Machine-learning estimates, not calculations

bixbyite In2O3, complex of fluorine on the oxygen site and a niobium atom occupying an indium site by ML-estimated HSE06 → defect-pair binding energy for F_O(+1) + Nb_In(+2) → F_O–Nb_In(+3) -0.78 eV
monoclinic HfO2 (P21/c), complex of Lu substituting for Hf and an extra, interstitial O atom by ML-HSE06 → stabilization energy of the pair in Lu_Hf(-1) + O_i(-2) → Lu_Hf–O_i(-3) -0.13 eV